Surrogate-model predictions

Task: estimate the ML-hybrid DFT (HSE06) result for a defect pair of a vanadium substitutional on C and a Cl substitutional on C in 3C-SiC.
Answer: binding energy (positive if they attract) (Fermi level at the conduction band's bottom) 0.67 eV

Q: What does estimated hybrid DFT (HSE06) give for the (La_Al + Ga_Al) complex in alpha-Al2O3 (#167)?
A: The binding energy (positive if they attract) (Ga_Al(0) + La_Al(+1) → Ga_Al–La_Al(+1)) is 0.19 eV.

Task: estimate the ML-hybrid DFT (HSE06) result for the (Sr_Al + Mg_Al) complex in AlN (remark: shallow levels aren't counted).
Answer: transition level above valence band (+1/0) 0.58 eV

Task: estimate the ML-hybrid DFT (HSE06) result for the (N_i + N_O) complex in monoclinic HfO2 (#14) (remark: shallow levels aren't counted).
Answer: transition level above valence band (-2/-4) 4 eV

Q: What does ML-predicted hybrid DFT (HSE06) give for the (Ga_Hf + F_O) complex in HfSiO4 (#141)?
A: The binding energy (positive if they attract) (F_O(+1) + Ga_Hf(-1) → F_O–Ga_Hf(0)) is 0.94 eV.

Q: What does ML-estimated hybrid DFT (HSE06) give for the (Y_Ga + C_N) complex in GaN?
A: The binding energy (positive if they attract) (C_N(+3) + Y_Ga(0) → C_N–Y_Ga(+3)) is 0.8 eV.

Q: What does ML-estimated hybrid DFT (HSE06) give for the (Be_i + Mo_Ga) complex in monoclinic Ga2O3?
A: The binding energy (positive if they attract) (Mo_Ga(+1) + Be_i(+2) → Mo_Ga–Be_i(+3)) is -0.71 eV.

Q: What does estimated hybrid DFT (HSE06) give for the (Li_Zr + Ga_Zr) complex in m-ZrO2?
A: The binding energy (positive if they attract) (Fermi level at the conduction band's bottom) is -0.21 eV.

Q: What does estimated hybrid DFT (HSE06) give for the (O_i + Be_Si) complex in β-Si3N4?
A: The binding energy (positive if they attract) (Fermi level at the valence band's top) is 1.83 eV.

Task: estimate the ML-predicted hybrid DFT (HSE06) result for the (Li_i + Bi_Si) complex in Si.
Answer: binding energy (positive if they attract) (Bi_Si(+1) + Li_i(+1) → Bi_Si–Li_i(+2)) -0.36 eV

Q: What does ML-estimated hybrid DFT (HSE06) give for the (Ge_Mo + Cu_Mo) complex in 2H-MoS2 (#194) (remark: shallow levels aren't counted)?
A: The transition level above valence band (-2/-3) is 1.13 eV.

Q: What does ML-estimated hybrid DFT (HSE06) give for the (C_i + Na_Zn) complex in cubic ZnS?
A: The binding energy (positive if they attract) (Na_Zn(-1) + C_i(+2) → Na_Zn–C_i(+1)) is 1.46 eV.

Task: estimate the surrogate hybrid DFT (HSE06) result for the (N_O + Cd_In) complex in InGaZnO4 (#10) (an ordered alloy).
Answer: binding energy (positive if they attract) (Fermi level at the conduction band's bottom) -0.6 eV

Q: What does estimated hybrid DFT (HSE06) give for interstitial Fe next to interstitial N in C (Fd-3m)?
A: The binding energy (positive if they attract) (Fe_i(+1) + N_i(0) → Fe_i–N_i(+1)) is 2.98 eV.

Task: estimate the surrogate hybrid DFT (HSE06) result for the (H_i + Cl_O) complex in hexagonal La2O3 (remark: shallow levels aren't counted).
Answer: transition level below conduction band (0/-1) 0.26 eV

Q: What does ML-predicted hybrid DFT (HSE06) give for the (F_i + Te_Ge) complex in Ge?
A: The binding energy (positive if they attract) (between neutral defects) is 1.54 eV.

Task: estimate the surrogate hybrid DFT (HSE06) result for the (Sn_In + P_In) complex in c-In2O3 (remark: shallow levels aren't counted).
Answer: transition level above valence band (+3/+1) 2.24 eV

Q: What does estimated hybrid DFT (HSE06) give for the (O_i + C_Sb) complex in GaSb?
A: The binding energy (positive if they attract) (between neutral defects) is 0.51 eV.

Q: What does estimated DFT (r2SCAN) give for migration of the Ru interstitial in garnet Y3Al5O12 (q = +3)?
A: The migration barrier is 1.36 eV.

Q: What does estimated hybrid DFT (HSE06) give for interstitial Li next to interstitial Li in α-quartz SiO2 (P3221) (remark: shallow levels aren't counted)?
A: The transition level above valence band (+2/0) is 4.97 eV.

Task: estimate the ML-estimated DFT (r2SCAN) result for the Be–vacancy pair moving on the Y sublattice in rhombohedral YOF (q = -4).
Answer: migration barrier 2.48 eV

Q: What does ML-predicted hybrid DFT (HSE06) give for the (S_O + O_Ge) complex in quartz-type GeO2?
A: The binding energy (positive if they attract) (O_Ge(+1) + S_O(+1) → O_Ge–S_O(+2)) is 2.75 eV.

Q: What does ML-hybrid DFT (HSE06) give for the (Mg_Zr + Mg_Hf) complex in HfZrO4 (#7) (an ordered alloy)?
A: The binding energy (positive if they attract) (Mg_Hf(+1) + Mg_Zr(0) → Mg_Hf–Mg_Zr(+1)) is 1.39 eV.

Task: estimate the ML-estimated hybrid DFT (HSE06) result for the (Cr_i + Cl_O) complex in tetragonal SnO (remark: shallow levels aren't counted).
Answer: transition level above valence band (+3/+2) 0.22 eV